At the ML-r²SCAN level, the Mn-Zn compound Mn4Zn5 [I4/mmm, no. 139] shows a predicted bandgap of 0.00 eV.

According to ML-r²SCAN, the (100) surface of strontium lead tin oxide (SrPbSn2O6) [P2_1/c, no. 14] has an ionization potential of 5.40 eV.

According to ML-HSE06 with spin–orbit coupling, GaSb/In0.125Al0.875As0.375Sb0.625 on AlSb(001) (remark: this method failed a lab check) has a valence band offset (GaSb relative to In0.125Al0.875As0.375Sb0.625) of 0.51 eV.

According to ML-r²SCAN, Nb and Ta on each other's sites in Ta4NbC4 [I4/m] (charge: 0) has a swap energy ΔE_swap for two nearby atoms of 0.15 eV.

According to ML-HSEsol, BaMg8Sr7Se8S8 [Cm] has an E_form of -1.90 eV/atom.

At the ML-HSE06 with spin–orbit coupling level, the junction between In0.25Al0.75N and In0.125Al0.6875Ga0.1875N, pseudomorphic on AlN(10−10) (remark: this method failed a lab check) shows a conduction band offset (In0.125Al0.6875Ga0.1875N relative to In0.25Al0.75N) of 0.35 eV.

At the ML-r2SCAN with HSE06 band edges level, Cl on O's site in Ba4SrO5 [I4/m] (remark: further charges may be stable) shows an acceptor ionization energy (-1/0) of 3.88 eV.

According to ML-r²SCAN, the Sc-Ni-Ru-Sn compound Sc4NiRu2Sn [R-3m, no. 166] has an E_form of -0.56 eV/atom.